Surrogate-model predictions

Pmmn Ag3Sn(001) on P3121 IrGe4(10-11); estimated r2SCAN+rVV10; work of separation per unit area 1.39 J m⁻²
CuPd(110) deposited on N-terminated Ti₃AlN(111) (antiperovskite type); estimated r2SCAN+rVV10 (remark: this method has passed no lab check, and failed one on pairs that react); interface separation energy 3.13 J m⁻²
trigonal Ti₂O(101̄0)/cubic ScSb(100) stack; estimated r2SCAN+rVV10; work of separation per unit area 2.76 J m⁻²
tetragonal TiH₂(101)/orthorhombic AlInN₂(010) [wurtzite (10-10)] stack; estimated r2SCAN+rVV10 (remark: this method failed a lab check: work of separation); work of separation per unit area 2.69 J m⁻²
fcc Cu(100)/tetragonal Nb₅Se₄(100) stack; estimated r2SCAN+rVV10; work of separation per unit area 0.96 J m⁻²
orthorhombic TiGe₂(111)/orthorhombic YSi(010) stack; estimated r2SCAN+rVV10; work of separation per unit area 2.13 J m⁻²
Ta(110) deposited on NbSi₂(0001) (C40 type); estimated r2SCAN+rVV10 (remark: this method has passed no lab check, and failed one on pairs that react); interface separation energy 4.97 J m⁻²
cubic Mg₃NF₃(100)/matlockite-type BaHCl(101) stack; estimated r2SCAN+rVV10; work of separation per unit area 0.85 J m⁻²
Im-3m Na(111) on Fd-3m Si(111); estimated r2SCAN+rVV10 (remark: this method failed a lab check: work of separation); work of separation per unit area 1.81 J m⁻²
In(101) deposited on IrO₂(101) (rutile type); estimated r2SCAN+rVV10 (remark: this method has passed no lab check, and failed one on pairs that react); interface separation energy 2.32 J m⁻²
monoclinic ZrTe₃(001)/α-Co₂Si(101) stack; estimated r2SCAN+rVV10; work of separation per unit area 1.59 J m⁻²
orthorhombic Nb₃B₄(101)/tetragonal TaAs(001) stack; estimated r2SCAN+rVV10; work of separation per unit area 5.04 J m⁻²
F-43m GaN(110) on R-3m Al4C3(0001); estimated r2SCAN+rVV10; work of separation per unit area 1.59 J m⁻²
trigonal TiTe₂(0001)/orthorhombic TiSi(110) stack; estimated r2SCAN+rVV10; work of separation per unit area 0.74 J m⁻²
cubic HoTe(100)/cubic HfN(100) stack; estimated r2SCAN+rVV10; work of separation per unit area 1.26 J m⁻²
orthorhombic GeAsSe(001)/cubic C(100) stack; estimated r2SCAN+rVV10; work of separation per unit area 0.47 J m⁻²